{"formula": "Co34H32Zr20Si14 glass (mass density 2.051 g cm⁻³)", "xc": "ML-r2SCAN+rVV10", "remark": "a learned potential made the glass", "Young's modulus [GPa]": 138}
{"formula": "72.6BaO–27.4Ta2O5 glass (mol%)", "xc": "ML-r2SCAN+rVV10", "remark": "a learned potential made the glass", "Young's modulus [GPa]": 49.2}
{"formula": "74.2SiO2–13.2Y2O3–12.6La2O3 glass (mol%)", "xc": "ML-r2SCAN+rVV10", "remark": "a learned potential made the glass", "Young's modulus [GPa]": 80}
{"formula": "61.4SiO2–32.8TiO2–5.8La2O3 glass (mol%)", "xc": "ML-r2SCAN+rVV10", "remark": "a learned potential made the glass", "Young's modulus [GPa]": 72}